Estimates, from a fitted model

For each compound: ML-estimated static dielectric constant; ML-estimated rigidity modulus [GPa]
SrCd2N2: 21.8, 57
ytterbium hafnium tantalum oxide (YbHfTaO6): 21.6, 80
Sr2NdCu3PO9: 15.5, 60
RbTeSbMoO8: 18.3, 26
BaBi2Sb2O9: 35.5, 52
samarium titanium niobium oxide (SmTiNbO6): 33.5, 68
Sr2Li3NO6: 11.2, 37
Ce0.4Ta2MgZr0.6O8: 27.0, 78
Ba2FeSbO6: 20.1, 80
CaEuCuClO3: 12.2, 42
rhenium tungsten oxide (Re0.35W0.65O3): 49.6, 80
CaGe2(BO4)2: 8.0, 58
Mg4B6SO12: 6.5, 80
CsF17In2Sr4Zn: 9.4, 25
Sr2BSi2O7: 7.7, 57
zirconium tin oxide (Zr3SnO8): 22.2, 77
lithium indium cobalt oxide (Li2InCoO4) (#227): 12.6, 70
Y3SbO7: 19.7, 90
thulium zirconium fluoride (TmZrF7): 7.2, 35
K2NaTeCl7: 7.8, 7.2
Ti6H10O7: 15.3, 59
Ge0.99Cr0.01Se: 22.6, 19
NdAlGeO5: 11.9, 71
Eu3.96Sc0.04Cl6O: 9.0, 20
Ca3NiSe4O12: 8.0, 25
VS2F: 11.1, 21
Cu2O0.93N0.07 (Pn-3m): 7.3, 10
terbium tantalum manganese oxide (TbTaMnO6) (#62): 23.8, 80
calcium niobium oxide (Ca5Nb4O15): 39.7, 68
LiNiF3: 6.8, 45
copper niobium sulfide (Cu5Nb2S10): 7.0, 20
hafnium trichloride: 6.2, 11